Surrogate-model predictions for materials that may not exist (not calculations):

monolayer h-BN on TiN(110) / ML-r2SCAN+rVV10 with HSE06 band edges (remark: this method failed a lab check) / electron barrier: 1.42 eV
InGaS3 in C2/m / ML-r2SCAN and r2SCAN+rVV10 / static dielectric constant: 11.3
YPd3 on AlN(0001) / ML-r2SCAN with HSE06 band edges (remark: this method failed a lab check) / electron barrier: 2.81 eV
Ba(110) bonded to KTaO3(110) (cubic perovskite type) / ML-r2SCAN+rVV10 with HSE06 band edges / electron barrier: -0.57 eV
a-As–Sb–P–Se (50 at.% As, 13 at.% Sb, 6 at.% P and 31 at.% Se) / ML-r2SCAN with HSE06's shift (remark: a learned potential made the glass; this method failed a lab check) / predicted Tauc gap: 0.93 eV
MgRu2Te5 in P21 / ML-r2SCAN / static dielectric constant: 22.8
Ge/Si0.5625Ge0.4375 on Zn0.6875Cd0.3125Se(001) / ML-HSE06+SOC (remark: this method failed a lab check) / electron barrier from the first layer into the second: -0.22 eV
RbPa2S4 in P21/m, (001) slab / ML-r2SCAN / work function: 1.34 eV